crystal, symmetry, system, method, remark, result
MnAg6F12, R-3, -, ML-r2SCAN+U, -, current spin polarisation P 100 %
FeHBrF, R-3m, -, ML-r2SCAN+rVV10, -, estimated lowest direct bandgap 1.10 eV
Pt2Ta21Zr, I-42m, -, ML-r2SCAN, -, total density of states (TDOS) at EF 0.92 per eV per atom
V2CoNiO7, C2, -, ML-r2SCAN+U and HSE06, -, reflectance in the transparent region below the gap 0.127
Cs2SbCuCl6, I41, -, ML-r2SCAN shifted to the HSE06 gap + spin-orbit coupling, -, threshold energy for direct absorption of 1 per micrometer 2.42 eV
GaIn2Y6La3Sb2C4, Pnma, -, ML-r2SCAN, -, V/N 23.9 A^3/atom
cubic AgCl(100) on orthorhombic SnWO4(010), -, -, ML-r2SCAN+rVV10 with HSE06 band edges, -, CBO (AgCl relative to SnWO4) 0.37 eV
V2LuNa3O8, P-3m1, -, ML-r2SCAN shifted to the HSE06 gap, -, refractive index along the c axis at 589 nm 1.94
SnPtGe, P213, -, ML-r2SCAN, -, universal elastic anisotropy index 0.257
Ir4La8Sr, P-4, -, ML-r2SCAN, -, mass density 7.42 g cm⁻³
SrAl2Si2O8, P-1, Cl on O's site, ML-HSE06, further charges may be stable, acceptor level (0/−1) below Ec 1.38 eV
Pb2IrY6, P-62m, -, ML-r2SCAN, -, single-crystal elastic constant C33 85 GPa
Hg8Fr3B4H12F, Cmmm, -, ML-r2SCAN, -, estimated direct band gap with SOC 1.49 eV
CeKF6, R-3, -, ML-r2SCAN shifted to the HSE06 gap, -, index of refraction at 589 nm 1.59
ScAu2Ge, P4/mmm, -, ML-r2SCAN, -, lowest volume plasmon energy Ep 12.9 eV
KCs2BSb2, C2/m, at T = 300 K, ML-r2SCAN+rVV10, -, median heat-carrier lifetime 5.9 ps
ZnCdF4, P2/c, -, ML-r2SCAN+U, -, estimated lowest direct bandgap 3.88 eV
ZnNi14Cr, P4/mmm, -, ML-r2SCAN, -, hyperbolic spectral bandwidth Δ(ħω) 0.000 eV
Mo4Al2O9, C2/m, -, ML-r2SCAN+U shifted to the HSE06 gap, -, α_dir(589 nm) 0.0 per μm
GdLaO3, P3m1, -, ML-r2SCAN, -, V/N 16.0 A^3/atom
Cd(0001) on Ta2C(01−12) (anti-CdI2 structure), -, -, ML-r2SCAN+rVV10, -, interfacial distance 1.95 angstrom
YCuO2, Pnma, -, ML-r2SCAN+rVV10, -, maximum phonon wavenumber 708 cm-1
Rb2NaAgO2, Pnnm, -, ML-r2SCAN+rVV10, -, electron effective mass along c 0.78 m_e
Sc3NiZr2, R-3m, -, ML-r2SCAN, -, interband contribution to ε2 at 5 eV 6.64
BiSc2Ho3Te6S3, C2/c, -, ML-r2SCAN shifted to the HSE06 gap, -, threshold energy for direct absorption of 1 per micrometer 1.92 eV
Rh3Cd8V, Amm2, -, ML-r2SCAN, -, dip reflectance 50.1 %
Si18H14OSe2, P-1, -, ML-r2SCAN+rVV10 shifted to the HSE06 gap, -, long-wavelength Δn 0.211
"interface of GaAs with Zn0.75Mg0.25S0.75Te0.25, coherently strained to (110)-oriented Ge", -, -, ML-HSE06 + spin-orbit coupling, -, estimated Eg(GaAs) 1.30 eV
Ga21In2Al5P28, P-43m, -, ML-r2SCAN+rVV10, -, bandgap pressure coefficient αP 0 meV/GPa
InKCs2Sb2, Ibam, -, ML-r2SCAN+rVV10, -, energy separation between the two lowest conduction bands 0.16 eV
Zn2VSi, P2/m, -, ML-r2SCAN, -, single-crystal elastic constant C44 72.0 GPa
Ag(001) on top of HfC(001), -, -, ML-r2SCAN+rVV10, -, interfacial distance 2.45 angstrom